None of the values below was calculated or measured; each is a machine-learned estimate of what the named method would yield. Some random noise has been added.

The ML-predicted HSE06 number for the neutral-pair binding energy (positive when the pair is more stable than its separate neutral parts) of the 1NN complex of the Cd_Al substitutional defect with C on the O sublattice in α-Al2O3 is 0.81 eV.
We consider Mn at an interstitial site with Pd on the Zr sublattice as its nearest neighbour in Hf0.5Zr0.5O2 in hafnia's polar orthorhombic form, with Hf and Zr in alternate (001) planes (remark: all defects neutral), for which the ML-predicted HSE06 defect-defect binding energy is 6.3 eV.
The pair binding strength (energy by which the neutral pair lies below its separate neutral constituents) obtained with ML-predicted HSE06 for a pair of adjacent defects in monoclinic HfO2 comprising one Cr atom in place of a host Hf atom and an interstitial B atom is 5.0 eV.
The ML-predicted HSE06 data give the neutral binding energy (referenced to the two isolated neutral defects, positive if pairing is favoured) for the 1NN complex of an extra vanadium atom between lattice sites with substitutional Au on the C site in C (Fd-3m) as 4.1 eV.
Method: ML-predicted HSE06; property: pair binding strength (energy by which the neutral pair lies below its separate neutral constituents); structure: the S_F substitutional defect immediately neighbouring the Sc_i defect in CaF2 (Fm-3m); value: 6.7 eV.
For one In atom in place of a host Si atom and a single Ta interstitial in adjacent positions in the SiC (F-43m) lattice, we find the ML-predicted HSE06 defect-pair binding energy (all species neutral, positive for attraction) to be 2.48 eV.
ML-predicted HSE06 pair dissociation energy (energy needed to split the neutral pair into isolated neutral defects) for HfSiO4 (I41/amd) with Zn substituting for Hf sitting right next to a single Ag atom replacing Hf: about 0.04 eV.
What does ML-predicted HSE06 give for the defect-defect binding energy of Hf at a site normally held by Ga with substitutional Sb on the In site as its nearest neighbour in crystalline InGaZnO4, with Ga and Zn ordered in rows (remark: all defects neutral)? -0.25 eV.
Note on the Zr_In substitutional defect adjacent to the Zr interstitial in In2O3: binding energy (energy released when two neutral defects form a neutral pair) with ML-predicted HSE06 is about -1.1 eV.
For reference, the ML-predicted HSE06 pair binding energy for substitutional Zr on the Ca site paired with the O-on-F substitution at nearest-neighbour distance in CaF2 (remark: all defects neutral) is 7.0 eV.
For the S_i defect next to one Br atom in place of a host O atom in hafnon, HfSiO4, the neutral-state binding energy expected from ML-predicted HSE06 is about 3.29 eV.
At the ML-predicted HSE06 level, the complex binding energy (sum of the two neutral formation energies minus that of the neutral pair) for a complex of a single Ga vacancy and a single Cu atom replacing Ga at nearest-neighbour separation in InGaAs2 is 0.5 eV.
With ML-predicted HSE06, the neutral-pair binding energy (positive when the pair is more stable than its separate neutral parts) for fluorite CaF2 containing the Co-on-Ca substitution and an extra Zn atom between lattice sites as nearest neighbours is 3.07 eV.
In the ML-predicted HSE06 description of a single S atom replacing Te and interstitial Li on neighbouring sites in zinc-blende ZnTe, the neutral-state binding energy is 0.2 eV.
System: the Hf_i defect and substitutional Re on the Be site on neighbouring sites in wurtzite BeO; functional: ML-predicted HSE06; defect-pair binding energy (all species neutral, positive for attraction): 1.35 eV.
